Neural-network predictions for known or invented materials.

According to ML-r2SCAN, Au8Bi2Si (No. 71) has a ħω_p of 4.92 eV.

According to ML-r2SCAN+rVV10, from the Fermi surface, Ba3AsGa (Cmcm) has a mean free-carrier plasma frequency ωpl of 1.62 eV.

According to ML-r2SCAN, CaFe17H3La (No. 166) has a ħω_p of 2.67 eV.

According to ML-r2SCAN, Au5MgSr6Y2 (No. 6) has a ħω_p of 2.14 eV.